# Surrogate-model predictions for materials that may not exist

Calculations on (NH4)2Cu(C2O4)Cl3·2H2O (P21/m) with ML-r²SCAN+U+rVV10 yield a hole effective mass of 7.7 m_0.
Calculations on TlBa₂FeO₅ (P1̄) with ML-r²SCAN+U yield a hole effective mass of 2.37 m_0.
With ML-r²SCAN+U, we obtain for Ca₂HgPbF₁₀ (R3̄) a hole effective mass of 7.6 m_0.
With ML-r²SCAN+rVV10, we obtain for C₈H₈Ag₂N₆O₁₁Zn (P1̄) a hole effective mass of 13.5 m_0.
Calculations on Ti₃SCl₇ (P3) with ML-r²SCAN+U+rVV10 yield a hole effective mass of 8.8 m_0.
With ML-r²SCAN+rVV10, we obtain for LiBCl₄ (P2₁/m) a hole effective mass of 3.8 m_0.
Calculations on Cs₂GeSe₂S (C2/m) with ML-r²SCAN+rVV10 yield a hole effective mass of 2.71 m_0.
With ML-DFT-r2SCAN, we obtain for KLiBrF (P3m1) a hole effective mass of 2.81 m_0.
Calculations on PuAlO₅ (C2/c) with ML-DFT-r2SCAN yield a hole effective mass of 2.84 m_0.
With ML-DFT-r2SCAN, we obtain for Li₃H₃C₂O₆ (P2₁/c) a hole effective mass of 13.2 m_0.
Calculations on Na₂(SH)Br (P2₁/m) with ML-DFT-r2SCAN yield a hole effective mass of 2.13 m_0.
Calculations on RbAg(NO₃)₂ (C2/m) with ML-DFT-r2SCAN yield a hole effective mass of 9.3 m_0.
Calculations on CaRuF₆ (R3̄m) with ML-DFT-r2SCAN yield a hole effective mass of 17.5 m_0.
With ML-DFT-r2SCAN, we obtain for Ag₃(AsF₆)F₆ (P1̄) a hole effective mass of 2.48 m_0.
With ML-r²SCAN+U, we obtain for Cs₈PuU₃I₄Br₁₅F₅ (Cc) a hole effective mass of 25.4 m_0.
Calculations on K₄Be₃O₅ (C2/c) with ML-DFT-r2SCAN yield a hole effective mass of 11.2 m_0.